Surrogate-model predictions

ML-HSE06 run on HfO₂ in Pca2₁, No. 29, oxygen–copper complex (Oᵢ–Cuᵢ) finished: binding energy (positive if they attract) (between neutral defects) = 3.89 eV
ML-predicted HSE06 run on alpha-Al₂O₃ in R3̄c, No. 167, niobium–germanium complex (Nb_{Al}–Ge_{Al}) (remark: shallow levels aren't counted) finished: transition level above valence band (0/-1) = 5.64 eV
ML-estimated HSE06 run on monoclinic ZrO2 in P21/c, vacancy of O next to interstitial Be (remark: shallow levels aren't counted) finished: transition level above valence band (-1/-2) = 5.13 eV
estimated HSE06 run on c-In₂O₃, potassium–carbon complex (Kᵢ–Cᵢ) finished: binding energy (positive if they attract) (between neutral defects) = 0.41 eV
ML-predicted HSE06 run on CuAu-type GaInAs₂, tungsten–molybdenum complex (W_{Ga}–Mo_{In}), alloy in an ordered configuration finished: binding energy (positive if they attract) (Mo_In(+1) + W_Ga(+1) → Mo_In–W_Ga(+2)) = -0.16 eV
estimated HSE06 run on wurtzite GaN in P6₃mc, No. 186, manganese–germanium complex (Mnᵢ–Ge_{Ga}) (remark: shallow levels aren't counted) finished: transition level above valence band (+3/+2) = 1.03 eV
surrogate HSE06 run on α-quartz SiO2 in P3221, Mg on Si's site next to interstitial Cu (remark: shallow levels aren't counted) finished: transition level above valence band (+1/0) = 2.43 eV
ML-estimated HSE06 run on 3C-SiC in F-43m, Ga on Si's site next to interstitial N finished: binding energy (positive if they attract) (Ga_Si(-1) + N_i(0) → Ga_Si–N_i(-1)) = 0.07 eV